Sc5BSe4(001) slab in I4/m; ML-r2SCAN+rVV10; E_vac − E_F 3.2 eV
(H3O)Tl(HPO3)2 in P63mc; ML-HSE06 hybrid DFT; predicted energy band gap 6.0 eV
AuScO2 in P63/mmc, N on O's site; ML-r2SCAN with HSE06 band edges (remark: further charges may be stable); acceptor ionization energy (0/-) 0.6 eV
Fe2W3Ni5Re4(112) slab in P4/mmm; ML-DFT (PBEsol); E_vac − E_F 4.9 eV
Mn3O4H2 in P21/c; ML-HSE06 hybrid DFT; optical dielectric constant 4.0
BaTa2Nb2Pt2Br8O9 in P1; ML-DD-r2SCANH with spin-orbit coupling; predicted energy band gap 2.6 eV
FeSbO4 in P21/c; ML-r2SCAN, quasi-harmonic to first order; r²SCAN orientation-averaged coefficient of linear thermal expansion at 300 K 5 ×10⁻⁶ K⁻¹
NTe2 in Pa-3; ML-r2SCAN meta-GGA; G-modulus 8 GPa
Fm-3m dirhodium phosphide (111)/I-42d magnesium germanium phosphide (101) interface, lattice match 2; ML-r2SCAN+rVV10 (remark: this method failed a lab check); ideal work of separation (W_sep) 2.0 J/m2
TiAs in P63/mmc, (10-10) surface; an ML model of the study of adsorption in HSE06+D4 (starting from r2SCAN's structures); ΔE_ads of H (HSE06-D4) -0.6 eV
Ta3AsS3 in P63/m, (10-11) surface; ML-r2SCAN meta-GGA; E_vac − E_F 4.7 eV
Ba3Ca4Mg2B4O15 in F222; ML-r2SCAN meta-GGA; m_h 3 m₀